This document contains no calculations or measurements, only machine-learned estimates of what each named method would give. Some random noise has been added.

The binding energy for neutral defects (positive if bound) obtained with estimated HSE06 for Fe on B's site next to interstitial Ag in h-BN (P63/mmc) is 2.1 eV.
Going by estimated HSE06, the binding energy (neutral defects, > 0 is attractive) for Bi on Ge's site next to Pt on Ge's site in zinc-blende SiGe (F-43m, an ordered alloy) should be about 1.0 eV.
For Ni on Si's site next to P on Si's site in diamond cubic Si (Fd-3m), we find the estimated HSE06 pair binding energy (isolated defects minus complex) for neutral pair from neutral constituents to be 1.8 eV.
In the estimated r2SCAN description of Au(111) deposited over 9.4 carbon atoms per square nanometre on rutile-structured RuO2(110) (remark: not checked against measurements), the separation energy per unit area (after relaxation, impurity kept on the side that minimizes the energy) is 0.29 J/m^2.
Question: For silicon-site copper paired with the vanadium interstitial in zincblende Si0.5Ge0.5 (F-43m, alloy with ordered site occupancy), what is the E_bind for neutral defects (positive = bound) in estimated HSE06? Answer: 2.10 eV.
Method: estimated HSE06; property: attachment energy (one extra neutral interstitial joining a neutral cluster, positive if bound); structure: the defect in α-Ge made by adding one cobalt atom in an interstitial position to a vacant site bordered by one Be in substitutional positions; value: 3.1 eV.
As for the Ir(111)/ZrO2(001) (baddeleyite type) junction incorporating boron at an areal density of 8.7 nm^-2 (remark: this method failed a lab check: a work of adhesion's change between two substrates), the relaxed work of separation (impurity left on the energetically preferred surface) with estimated r2SCAN+rVV10 comes out at 2.4 J/m^2.
[estimated HSE06] The neutral-state binding energy for fluorine on the Se sublattice directly beside bismuth occupying one Se site in monolayer MoSe2 is about 0.8 eV.
The predicted binding energy of the complex (neutral defects, energy released on pairing) for Br on Ge's site next to H on Ge's site in zinc-blende SiGe (F-43m, an ordered alloy), using estimated HSE06, is about 2.88 eV.
Here the binding energy E_b (neutral pair from neutral constituents, energy released on pairing) for a C dopant on a S site adjacent to the Ta interstitial in 2H-molybdenum disulfide (P63/mmc) is given by estimated HSE06 as 3.3 eV.
For a system consisting of the Co_i–O_i pair in zinc-blende ZnS (F-43m, cubic), the estimated HSE06 pair binding energy (positive = bound) for neutral pair from neutral constituents is about 3.1 eV.
[estimated HSE06] The defect binding energy (pair and separate parts all uncharged, positive means bound) for the platinum-on-W substitution and an adsorbed vanadium atom side by side in monolayer WSe2 is about 3.6 eV.
The binding energy (positive if they attract) (between neutral defects) for a vacancy of Si next to Se on Si's site in zinc-blende SiGe (F-43m, an ordered alloy), according to estimated HSE06, is 2.22 eV.
